Approximate values from a learned model for materials that may not exist

- NbB(010)–CuZn(110) interface: ML-r2SCAN+rVV10 (remark: this method failed a lab check) work of adhesion Wad (at most 2γ_metal) 3.27 J m-2
- Ru(0001) on Y2O3(110) (bixbyite structure): ML-r2SCAN+rVV10 (remark: this method failed a lab check) work of adhesion Wad (at most 2γ_metal) 1.42 J m-2
- Sr-ended SrSnO3(010)–La(111) interface: ML-r2SCAN+rVV10 (remark: this method failed a lab check) work of adhesion Wad (at most 2γ_metal) 1.43 J m-2
- MgSiN2(100)–Al(001) interface: ML-r2SCAN+rVV10 (remark: this method failed a lab check) work of adhesion Wad (at most 2γ_metal) 2.00 J m-2
- CeO2(110)–Cu(111) interface: ML-r2SCAN+rVV10 (remark: this method failed a lab check) work of adhesion Wad (at most 2γ_metal) 1.20 J m-2
- ZrN(001)–Al(001) interface: ML-r2SCAN+rVV10 (remark: this method failed a lab check) work of adhesion Wad (at most 2γ_metal) 1.85 J m-2
- BiOCl(001)–TiAl(101) interface: ML-r2SCAN+rVV10 (remark: this method failed a lab check) work of adhesion Wad (at most 2γ_metal) 0.54 J m-2
- Co(0001) on Sr-ended SrSnO3(010) (orthorhombic perovskite structure): ML-r2SCAN+rVV10 (remark: this method failed a lab check) work of adhesion Wad (at most 2γ_metal) 1.05 J m-2
- Tl(0001) on NaCl(001) (rock salt structure): ML-r2SCAN+rVV10 (remark: this method failed a lab check) work of adhesion Wad (at most 2γ_metal) 0.255 J m-2
- Ta3N5(011)–Rh(111) interface: ML-r2SCAN+rVV10 (remark: this method failed a lab check) work of adhesion Wad (at most 2γ_metal) 2.07 J m-2
- Ag(001) on RhSi(110) (FeSi structure): ML-r2SCAN+rVV10 (remark: this method failed a lab check) work of adhesion Wad (at most 2γ_metal) 2.16 J m-2
- SrMoO4(112)–TiAl(101) interface: ML-r2SCAN+rVV10 (remark: this method failed a lab check) work of adhesion Wad (at most 2γ_metal) 1.33 J m-2
- Cd(0001) on ThO2(110) (fluorite structure): ML-r2SCAN+rVV10 (remark: this method failed a lab check) work of adhesion Wad (at most 2γ_metal) 0.79 J m-2
- MoO2(100)–Tl(0001) interface: ML-r2SCAN+rVV10 (remark: this method failed a lab check) work of adhesion Wad (at most 2γ_metal) 0.81 J m-2
- TiAl-ended Ti3AlN(001)–Pb(001) interface: ML-r2SCAN+rVV10 (remark: this method failed a lab check) work of adhesion Wad (at most 2γ_metal) 0.92 J m-2
- rock salt-structured TaN(110)–Ba(110) interface: ML-r2SCAN+rVV10 (remark: this method failed a lab check) work of adhesion Wad (at most 2γ_metal) 0.80 J m-2